Output of a DFT surrogate for known or invented materials (not first-principles results)

trigonal Pd₄IrCo₃ (#164) / ML-r²SCAN / formation energy from the elements: 0.1 eV per atom
tetragonal TeV₂S₄ (#88), single Te ↔ V site swap, charge: 0 / ML-r²SCAN+U / ΔE for site exchange of a nearby atom pair: 2.7 eV
Ti₃Al (0001) [P6₃/mmc] on top of SrSi₆N₈ (010) [Imm2] / ML-r²SCAN+rVV10 (remark: this method failed a lab check) / separation work: 3.4 J m-2
AlAs₀.₅₆₂₅Sb₀.₄₃₇₅/In₀.₇₅Al₀.₂₅P on a (001) GaSb substrate / ML-HSE06 with spin–orbit coupling (remark: this method failed a lab check) / conduction band step from AlAs₀.₅₆₂₅Sb₀.₄₃₇₅ to In₀.₇₅Al₀.₂₅P: -0.3 eV
monoclinic Ga₄Th₄Hf₁₂P₃N (#5) / ML-r²SCAN / formation energy from the elements: -0.8 eV per atom
La0.5Bi0.5InO3/KNbO3 on YLuO3(001) / an ML model of a dielectric-dependent hybrid with spin–orbit coupling (remark: this method failed a lab check) / valence band step from KNbO₃ to La₀.₅Bi₀.₅InO₃: 0.5 eV
orthorhombic Nb₂CuBaO₇ (#62) / ML-r²SCAN and HSE06 / electronic contribution to the dielectric constant: 4.7
cubic Al₃Y (#221), (211) facet / ML-r²SCAN / E_vac − EF: 3.8 eV
monoclinic CuLi₂Cs₃SeS₂ (#11) / ML-r²SCAN / modulus of rigidity (G): 11 GPa
gamma-Ni, isolated Pt impurity / ML-r²SCAN / heat of solution with respect to the pure elemental solute: -0.1 eV
Ca2TiO4 (P21/c), Ca migration by the vacancy mechanism, charge: 2, path: the easiest / ML-HSE06 on a learned potential's paths / migration energy ΔEm: 1.2 eV
monoclinic Pt₂Cr₆B₈I (#12), (001) facet / an ML model of the study of adsorption in HSE06 (starting from r²SCAN's structures) / Ead of H using HSE06: -0.5 eV
Sc2W3O12 (Pbcn), Zr on Sc's site, in the growth that favours it most / ML-r²SCAN with HSE06 band edges (remark: further charges may be stable) / formation energy (EF = Eg/2): -0.6 eV
Ba2Bi2O5 (P21/c), F on O's site, in the growth that favours it most / ML-r²SCAN with HSE06 band edges (remark: further charges may be stable) / formation energy (EF = Eg/2): 0.0 eV
TaAs₂ (100) [C2/m] on InAs (110) [F4̄3m] / ML-r²SCAN+rVV10 with HSE06 band edges (remark: this method failed a lab check) / n-SBH: -0.4 eV
In0.0625Ga0.9375As/Al0.8125Ga0.1875As0.125P0.875 on GaAs(001) / ML-HSE06 with spin–orbit coupling (remark: this method failed a lab check) / valence band step from Al₀.₈₁₂₅Ga₀.₁₈₇₅As₀.₁₂₅P₀.₈₇₅ to In₀.₀₆₂₅Ga₀.₉₃₇₅As: 0.8 eV
LaAlO₃ (101̄0)–TiN (001) interface / ML-r²SCAN+rVV10 (remark: this method failed a lab check) / ideal work of separation (W_sep): 1.0 J m-2
rhombohedral IrCsSe₂ (#166) / ML-G0W0 with spin-orbit coupling / predicted band gap Eg: 1.6 eV
orthorhombic SnAg₈Se₆, Li dopant on a Sn site, growth conditions giving the lowest defect formation energy / ML-r²SCAN+rVV10 with HSE06 band edges (remark: further charges may be stable) / formation energy (EF = Eg/2): 1.2 eV
amorphous In61Sn28Ga11 oxide / ML-r²SCAN (remark: a learned potential made the glass) / static relative permittivity εr: 15
monoclinic AuRbSiS₃ (#12) / ML-r²SCAN+rVV10 / effective mass of holes: 1.0 m0
cubic HgCd₇Te₈ (#216), (110) facet, from the bulk band edges / ML-HSE06 / valence band maximum below the vacuum level: 5.7 eV
cubic Bi₄Pd₃CoSc₄ (#215) / ML-r²SCAN+rVV10 / modulus of rigidity (G): 45 GPa
rhombohedral ScEuS₂ (#166) / ML-r²SCAN / predicted band gap Eg: 0.0 eV
monoclinic TcCo₅GaIn₆Na (#12), (312̄) facet / ML-RPBE / CO adsorption energy (RPBE): -1.7 eV
Al₀.₃₁₂₅Ga₀.₆₈₇₅As/MgS₀.₂₅Se₀.₇₅ on a (110) InP substrate / ML-HSE06 with spin–orbit coupling (remark: this method failed a lab check) / conduction band step from Al₀.₃₁₂₅Ga₀.₆₈₇₅As to MgS₀.₂₅Se₀.₇₅: 0.6 eV
trigonal EuAt₂ (#164), T = 300 K / ML-r²SCAN / lattice thermal conductivity κ_pure of isotopically pure material: 1.1 W m⁻¹ K⁻¹
orthorhombic AgUO₅B (#57) / ML-r²SCAN / effective mass of electrons: 33 m0
monoclinic AlGaTlRbS₄ (#8) / ML-HSE06 / predicted band gap Eg: 3.5 eV
orthorhombic La₃Zn₃PPb₃N₂ (#46) / ML-r²SCAN+rVV10 / bulk elastic modulus: 67 GPa
Ga16SnGe7Te32 (I-42m), at 300 K / ML-r²SCAN+rVV10 / lattice thermal conductivity κ_pure of isotopically pure material: 1.1 W m⁻¹ K⁻¹
B8H19ClGaN (P-1) / ML-r²SCAN+rVV10 / formation energy from the elements: -0.2 eV per atom